Compound; Symmetry; Case; Functional; Remark; Result
cubic Nb(110) deposited on trigonal MgO2H2(0001); -; -; ML-r2SCAN+rVV10; this method failed a lab check; interface separation energy 0.45 J/m2
amorphous SiO2/HfO2 stack with an oxide layer whose cations are 50% aluminum and 50% lutetium at a combined areal density of 3.6×10¹⁴ cm⁻²; -; -; ML-r2SCAN meta-GGA; "a learned potential made the glass; this method failed a lab check; the HfO2 is largely crystalline"; V_th shift -0.091 V
SnHgK2Te4; No. 82; (100) slab; ML-r2SCAN+rVV10; -; surface formation energy 0.28 J/m2
C14H20N2O; No. 2; (102) slab; an ML model of the study of adsorption in HSE06 (starting from r2SCAN's structures); -; ΔE_ads(H2O) at the HSE06 level -0.40 eV
P3121 AlPO4(10-10) on Fd-3m Si(111); -; -; ML-r2SCAN+rVV10 with HSE06 band edges; -; VBO (AlPO4 relative to Si) -5.50 eV
amorphous Zr0.7La0.3O1.13N0.48–GaN interface; -; -; ML-r2SCAN with hybrid band edges; "a learned potential made the glass; this method failed a lab check"; CBO (Zr0.7La0.3O1.13N0.48 relative to GaN) 0.96 eV
orthorhombic CaPtO3(110) covered by orthorhombic CaB2O4(001); -; -; ML-r2SCAN+rVV10 with HSE06 band edges; -; VBO (CaB2O4 relative to CaPtO3) -1.54 eV
amorphous W–Hf–Se–S (56 at.% W, 19 at.% Hf, 10 at.% Se and 15 at.% S); -; -; ML-r2SCAN meta-GGA; a learned potential made the glass; static relative permittivity 18.1
ordered Si0.5Sn0.5O2; No. 115; oxygen vacancy migration, ion charge: -2, path: the easiest; ML-r2SCAN on a learned potential's paths; -; diffusion energy barrier 1.10 eV
Ag2CdGeTe2S2; C2; -; ML-HSE06 hybrid DFT; -; predicted VBM–CBM gap 1.13 eV
Au4Pd8Ag2Cu3Mg4; No. 123; -; ML-r2SCAN meta-GGA; -; Drude plasma frequency 5.35 eV
amorphous SiO2/HfO2 stack with an oxide layer whose cations are 75% neodymium and 25% mercury; -; -; ML-r2SCAN meta-GGA; "a learned potential made the glass; this method failed a lab check; the HfO2 is largely crystalline"; V_th shift -0.759 V
crystalline TaHfN2 on amorphous Al2O3; -; -; ML-r2SCAN meta-GGA; "a learned potential made the glass; this method failed a lab check"; effective work function (EWF) 4.63 eV
Li2AlBO4; P21212; -; ML-r2SCAN meta-GGA; -; hole effective mass m_p* 5.3 m₀
P63/mmc Ti2AlC(0001) on F-43m ZnS(110), fit 3; -; -; ML-r2SCAN+rVV10 with HSE06 band edges; this method failed a lab check; barrier height Φ_Bn 0.75 eV
cubic LaRu2(100) deposited on cubic MgSe(100), fit 2; -; -; ML-r2SCAN+rVV10; this method failed a lab check; interface separation energy 1.38 J/m2
MnLiSi2O6; No. 15; -; ML-r2SCAN+rVV10; -; shear elastic modulus 67 GPa
ML GaS in contact with TaSe2; -; -; ML-r2SCAN+rVV10 with HSE06 band edges; this method failed a lab check; barrier height Φ_Bn 1.95 eV
CuKGeS3; No. 17; (100) slab; ML-r2SCAN meta-GGA; -; E_vac − E_VBM 3.78 eV
Zn3Ag2F8; No. 12; Li_Zn, in the growth that favours it most; ML-r2SCAN with HSE06 band edges; further charges may be stable; defect formation energy E^f for a mid-gap Fermi level -0.35 eV
ErPt2/SiGe(110); -; -; ML-r2SCAN meta-GGA; -; interfacial energy γ 0.17 J/m2
CdIn6SnAsP7; P-1; -; ML-HSE06 hybrid DFT; -; predicted VBM–CBM gap 1.12 eV
Al2Ni6Mn3; No. 229; -; ML-r2SCAN meta-GGA; -; bulk modulus K 159 GPa
amorphous In/Ga-doped ZnO (17 cation % In and 3 cation % Ga); -; -; ML-r2SCAN meta-GGA; a learned potential made the glass; static relative permittivity 13.0